Estimates for ideal, clean interfaces

surrogate r2SCAN+rVV10 predicts that the P6₃/mmc AuSn(101̄1)/Pm3̄m YMg(110) interface has an ideal work of separation of 2.4 J/m2.
surrogate r2SCAN+rVV10 gives the P6̄m2 MoP(0001)/Pnma CoB(001) interface an ideal work of separation of 5.1 J/m2.
surrogate r2SCAN+rVV10 predicts that the P6₃/mmc Hf₂S(0001)/C2/m Nb₂Se(001) interface has an ideal work of separation of 2.6 J/m2.
surrogate r2SCAN+rVV10 gives the Pmmn Ag₃Sn(100)/P2₁/m HfS₃(001) interface (remark: this method failed a lab check: work of separation) an ideal work of separation of 0.5 J/m2.
surrogate r2SCAN+rVV10 predicts that Pm-3n V3Sb(111) on Fm-3m Fe3Si(111) has an ideal work of separation of 5.4 J/m2.
surrogate r2SCAN+rVV10 predicts that the Pm3̄m ScAl₃(100)/P4/nmm ZrS(001) interface has an ideal work of separation of 1 J/m2.
surrogate r2SCAN+rVV10 gives the P6₃/mmc Mg(0001)/Pm3̄m Pd₃Sn(110) interface an ideal work of separation of 3.1 J/m2.
surrogate r2SCAN+rVV10 predicts that the P6₃/mmc Os(101̄1)/P2₁3 PdGa(110) interface has an ideal work of separation of 4.2 J/m2.
surrogate r2SCAN+rVV10 predicts that the Pnma ZrGe(001)/Pnma Ni₂Ge(100) interface has an ideal work of separation of 3.1 J/m2.
surrogate r2SCAN+rVV10 gives the P3̄m1 Ni₂In₃(011̄1)/Pm3̄m MgPd(110) interface an ideal work of separation of 2 J/m2.
surrogate r2SCAN+rVV10 predicts that the P2₁/m PbTi₃O₇(001)/P2₁/c BaO₂H₂(001) interface has an ideal work of separation of 1.6 J/m2.
surrogate r2SCAN+rVV10 gives the P6₃/mmc AuSn(0001)/Pnma PdGe(011) interface an ideal work of separation of 2 J/m2.
surrogate r2SCAN+rVV10 gives the Ibam Ba₂ZnAs₂(010)/F4̄3m CdTe(110) interface an ideal work of separation of 0.5 J/m2.
surrogate r2SCAN+rVV10 gives Sr(111) deposited on Sr-terminated SrZrO₃(010) (orthorhombic perovskite structure) (remark: this method failed a lab check: a work of adhesion's change between two substrates) an ideal work of separation of 0.7 J/m2.
surrogate r2SCAN+rVV10 predicts that Fm-3m Fe3Al(111) on F-43m InP(111)A (remark: this method failed a lab check: work of separation) has an ideal work of separation of 2.2 J/m2.
surrogate r2SCAN+rVV10 predicts that the R3̄m KPrO₂(0001)/R3̄m Bi₂Te₂S(0001) interface has an ideal work of separation of 0.4 J/m2.